Q: What does ML-r2SCAN+rVV10 with HSE06 band edges give for K(110) in contact with LiF(110) (rock salt type)?
A: The electron barrier is 4.01 eV.

Q: What does ML-r2SCAN+rVV10 with HSE06 band edges give for Rh(001) in contact with MgSiN2(100) (β-NaFeO2 type)?
A: The electron barrier is 3.45 eV.

Task: estimate the ML-r2SCAN+rVV10 with HSE06 band edges result for Sc(0001) on Li3PO4(110) (lithiophosphate structure).
Answer: electron barrier 2.86 eV

Task: estimate the ML-r2SCAN+rVV10 with HSE06 band edges result for Os(0001) in contact with LiF(110) (rock salt type).
Answer: electron barrier 6.29 eV

Q: What does ML-r2SCAN+rVV10 with HSE06 band edges give for Ir(111) in contact with Ga2O3(01−12) (corundum structure)?
A: The electron barrier is 1.70 eV.

Task: estimate the ML-r2SCAN+rVV10 with HSE06 band edges result for Bi(0001) in contact with Hf-terminated SrHfO3(010) (orthorhombic perovskite type).
Answer: electron barrier 3.12 eV

Q: What does ML-r2SCAN+rVV10 with HSE06 band edges give for Re(0001) in contact with BaO-terminated BaSnO3(001) (cubic perovskite type)?
A: The electron barrier is -0.46 eV.

Q: What does ML-r2SCAN+rVV10 with HSE06 band edges give for Hf(0001) on WO3(−101) (monoclinic tungsten trioxide structure)?
A: The electron barrier is -0.06 eV.

Task: estimate the ML-r2SCAN+rVV10 with HSE06 band edges result for Au(001) in contact with Sn-terminated CaSnO3(010) (orthorhombic perovskite type).
Answer: electron barrier 1.85 eV

Task: estimate the ML-r2SCAN+rVV10 with HSE06 band edges result for CuPd(110) in contact with La-terminated La2SiO5(010) (X1 oxyorthosilicate type).
Answer: electron barrier 2.89 eV

Q: What does ML-r2SCAN+rVV10 with HSE06 band edges give for Ce(001) in contact with ZrO2(210) (polar orthorhombic hafnia structure)?
A: The electron barrier is 0.99 eV.

Task: estimate the ML-r2SCAN+rVV10 with HSE06 band edges result for Sn(100) in contact with Ta3N5(110) (pseudobrookite type).
Answer: electron barrier 0.25 eV

Q: What does ML-r2SCAN+rVV10 with HSE06 band edges give for Pt(001) in contact with TiO2(100) (rutile structure)?
A: The electron barrier is 0.59 eV.

Task: estimate the ML-r2SCAN+rVV10 with HSE06 band edges result for Ir(111) in contact with BeO(10−10) (wurtzite type).
Answer: electron barrier 5.95 eV

Task: estimate the ML-r2SCAN+rVV10 with HSE06 band edges result for Mo(110) in contact with MgWO4(010) (wolframite type).
Answer: electron barrier 0.50 eV

Task: estimate the ML-r2SCAN+rVV10 with HSE06 band edges result for Cr(110) in contact with BaWO4(101) (scheelite type).
Answer: electron barrier 1.42 eV

Task: estimate the ML-r2SCAN+rVV10 with HSE06 band edges result for K(110) in contact with La2SiO5(100) (X1 oxyorthosilicate type).
Answer: electron barrier 1.52 eV

Q: What does ML-r2SCAN+rVV10 with HSE06 band edges give for Au(001) in contact with Sb2O3(100) (valentinite type)?
A: The electron barrier is 1.47 eV.

Task: estimate the ML-r2SCAN+rVV10 with HSE06 band edges result for Ni(111) in contact with In2O3(01−12) (corundum structure).
Answer: electron barrier -0.10 eV

Task: estimate the ML-r2SCAN+rVV10 with HSE06 band edges result for Ag(111) in contact with Li2O(110) (antifluorite type).
Answer: electron barrier 3.91 eV

Q: What does ML-r2SCAN+rVV10 with HSE06 band edges give for Ta(110) in contact with LiGaO2(010) (β-NaFeO2 type)?
A: The electron barrier is 0.88 eV.

Q: What does ML-r2SCAN+rVV10 with HSE06 band edges give for Ta(110) in contact with BeAl2O4(100) (olivine type)?
A: The electron barrier is 4.34 eV.

Task: estimate the ML-r2SCAN+rVV10 with HSE06 band edges result for CuZn(110) in contact with K-terminated KMgF3(001) (cubic perovskite type).
Answer: electron barrier 5.36 eV

Task: estimate the ML-r2SCAN+rVV10 with HSE06 band edges result for Pt3Sn(111) in contact with Al2O3(0001) (corundum structure).
Answer: electron barrier 5.59 eV

Q: What does ML-r2SCAN+rVV10 with HSE06 band edges give for Nb(110) on SnO2(101) (rutile structure)?
A: The electron barrier is -0.33 eV.

Task: estimate the ML-r2SCAN+rVV10 with HSE06 band edges result for Cu(111) in contact with BaSO4(001) (baryte type).
Answer: electron barrier 4.18 eV

Task: estimate the ML-r2SCAN+rVV10 with HSE06 band edges result for Ti(0001) in contact with Pb-terminated PbTiO3(100) (tetragonal perovskite type).
Answer: electron barrier 0.53 eV

Task: estimate the ML-r2SCAN+rVV10 with HSE06 band edges result for Ag(111) on MgSiN2(100) (β-NaFeO2 structure).
Answer: electron barrier 3.44 eV

Q: What does ML-r2SCAN+rVV10 with HSE06 band edges give for Cr(110) on Si3N4(10−10) (α-silicon nitride structure)?
A: The electron barrier is 3.61 eV.

Q: What does ML-r2SCAN+rVV10 with HSE06 band edges give for Re(0001) on SnO2(101) (rutile structure)?
A: The electron barrier is -0.03 eV.

Task: estimate the ML-r2SCAN+rVV10 with HSE06 band edges result for Mo(110) in contact with Si3N4(10−10) (β-silicon nitride structure).
Answer: electron barrier 3.24 eV

Q: What does ML-r2SCAN+rVV10 with HSE06 band edges give for Ba(110) in contact with In2O3(110) (bixbyite structure)?
A: The electron barrier is -0.66 eV.